ML estimates for known or invented materials (not calculations):

Hf3NiPt2 [C2/c] / ML-r2SCAN / rigidity modulus: 53 GPa
SnMoO5 [Cc] / ML-r2SCAN+rVV10 / rigidity modulus: 49 GPa
Au₄RuIrY₃Si₆ [I4̄m2, #119] / ML-r2SCAN / rigidity modulus: 59 GPa
Sn₂Pd₃Ni [Ibam, #72] / ML-r2SCAN / rigidity modulus: 39 GPa
Y6Ti5Au [Cmmm] / ML-r2SCAN / rigidity modulus: 31 GPa
La2ZnS4 [Pnma] / ML-r2SCAN+rVV10 / rigidity modulus: 20 GPa
Hg₂Sc₈CSeS₅ [R3̄m, #166] / ML-r2SCAN / rigidity modulus: 49 GPa
Ga₆In₂LaSr₄Ba₃ [P2/m, #10] / ML-r2SCAN / rigidity modulus: 18 GPa
Zn₅W₂Ni [I4/mmm, #139] / ML-r2SCAN / rigidity modulus: 79 GPa
Ca3TaRhC2 [P4/mmm] / ML-r2SCAN / rigidity modulus: 43 GPa
TiNiPtZn [F-43m] / ML-r2SCAN / rigidity modulus: 46 GPa
Pb₃O₂Br₂ [Pnma, #62] / ML-r2SCAN+rVV10 / rigidity modulus: 12 GPa
Bi₂CaO₅ [P2₁/c, #14] / ML-r2SCAN / rigidity modulus: 37 GPa
Al₉ZrSc₂ [P4/mmm, #123] / ML-r2SCAN / rigidity modulus: 78 GPa
ScGe₂As₃ [P3̄m1, #164] / ML-r2SCAN+rVV10 / rigidity modulus: 39 GPa
Sm₅Ge₂As₂ [Cmce, #64] / ML-r2SCAN / rigidity modulus: 35 GPa